Surrogate-model predictions for known or invented materials (not calculations)

Formula, Space group, Functional, Remark, Highest-frequency Γ mode without LO–TO splitting [1/cm]
YCoAl4, No. 51, ML-DFT (r2SCAN), without LO-TO splitting, 438
SrLaSbO, No. 46, ML-r2SCAN+rVV10, without LO-TO splitting, 386
TaV2Si2AsO14, No. 12, ML-DFT (r2SCAN), without LO-TO splitting, 1141
SrEuAg2S2F2, No. 65, ML-DFT (r2SCAN), without LO-TO splitting, 319
AgZn2F5, No. 63, ML-DFT (r2SCAN), without LO-TO splitting, 484
Hf23C6, No. 225, ML-DFT (r2SCAN), without LO-TO splitting, 514
Al6In2BP9, No. 140, ML-DFT (r2SCAN), without LO-TO splitting, 628
FeGaO3, No. 33, ML-r2SCAN+U, without LO-TO splitting, 752
Eu(BBr4)2, No. 60, ML-DFT (r2SCAN), without LO-TO splitting, 686
KVO2(CrO4), Fddd, ML-DFT (r2SCAN), without LO-TO splitting, 1072
MnAg3Sb6Cl2O12, No. 13, ML-r2SCAN+U, without LO-TO splitting, 741
KNdCu2B2Se6, No. 147, ML-hybrid DFT (HSE06), without LO-TO splitting, 748
Cs2Te, No. 62, ML-r2SCAN+rVV10, without LO-TO splitting, 107
Li2Mg3AlTeAs3, No. 15, ML-r2SCAN+rVV10, without LO-TO splitting, 404
Rb2Ca4U3Cl15O3, No. 160, ML-r2SCAN+U, without LO-TO splitting, 563
Mn3Fe2O8, No. 12, ML-r2SCAN+U, without LO-TO splitting, 687
Sc2S5, No. 9, ML-r2SCAN+rVV10, without LO-TO splitting, 508
MgVO4, No. 8, ML-r2SCAN+U, without LO-TO splitting, 1123
Mg6Hf2N6IF, No. 225, ML-DFT (r2SCAN), without LO-TO splitting, 706
RbBaUS4, No. 2, ML-r2SCAN+rVV10, without LO-TO splitting, 366
Sr5Nb4Sn5O20, No. 36, ML-r2SCANh, without LO-TO splitting, 872
Rb7Cu6O13, P21/c, ML-r2SCAN+U, without LO-TO splitting, 772
Ti2HfO6, P-1, ML-r2SCANh, without LO-TO splitting, 847
CaPbZr2O6, No. 26, ML-DFT (r2SCAN), without LO-TO splitting, 765
SrMo4Re2Se8, No. 2, ML-DFT (r2SCAN), without LO-TO splitting, 323
Sr4P6ON12, I-43m, ML-DFT (r2SCAN), without LO-TO splitting, 1200
GeSi2O2, No. 1, ML-DFT (r2SCAN), without LO-TO splitting, 857
Ag3P7, No. 19, ML-DFT (r2SCAN), without LO-TO splitting, 479
KNaZnO2, No. 15, ML-DFT (r2SCAN), without LO-TO splitting, 561
Fe2ScSbS5, No. 12, ML-r2SCAN+rVV10, without LO-TO splitting, 357
Sr2Mg2IN3, No. 15, ML-r2SCAN+rVV10, without LO-TO splitting, 1059
Ca2CoSi2O7, P-421m, ML-r2SCAN+U, without LO-TO splitting, 1034